Estimated by a model fitted to DFT

Q: What does ML-hybrid DFT (HSE06) give for interstitial Cl next to interstitial F in α-Al2O3 in R-3c?
A: The binding energy of the complex ((Cl_i-F_i)• from Cl_i• + F_i×, positive = bound) is 1.04 eV.

Q: What does ML-hybrid DFT (HSE06) give for a complex of Fe replacing Al and a H interstitial defect in wurtzite AlN?
A: The binding energy of the complex (neutral defects, positive = bound) is 2.35 eV.

Task: estimate the ML-estimated hybrid DFT (HSE06) result for P on O's site next to a vacancy of Si in α-quartz SiO2 in P3221.
Answer: binding energy of the complex ((P_O-V_Si)• from P_O• + V_Si×, positive = bound) 8.31 eV

Task: estimate the ML-hybrid DFT (HSE06) result for a complex of As replacing Si and Ga replacing C in 4H-SiC.
Answer: binding energy of the complex (EF at the CBM, positive = bound) 1.05 eV